Estimates, from a fitted model

Columns: ML-estimated volume per atom [Å³]; ML-estimated modulus of rigidity [GPa]; ML-estimated bulk modulus B [GPa]; ML-estimated thermal conductivity λ [W/(m K)]
GeNbNi, 14.18, 80, 185, 10.5
As2H2HfO6, 13.35, 20, 31.2, 2.54
BaBrHO (Pnma, No. 62), 20.9, 13, 29.3, 1.55
AlAs3Br3Cl6N3, 26.9, 5.9, 10.7, 1.04
Al2CaO2S2, 17.09, 37, 65, 3.32
F2NaO3SiY, 12.31, 47, 88, 2.65
FFeO5PbS, 12.89, 32, 73, 2.05
Ho2Si2Sn, 21.5, 45, 79, 16.8
Ba3H2O10Se2 (P43212, No. 96), 15.31, 22, 48.6, 1.51
Br0.25I0.75LiO3, 13.94, 19, 34.8, 0.93
Co0.24Ba0.72Cu0.03Pb0.01CO3, 13.48, 25, 58, 1.85
Ca2InO6S, 13.07, 40, 90, 1.96
F3MoSe, 16.78, 13, 20.6, 1.75
AgHf2NaSe5, 24.1, 21, 51, 0.92
Ga3Ni27O14, 10.20, 66, 193, 10.0
AgNdO2, 18.19, 28, 101, 4.73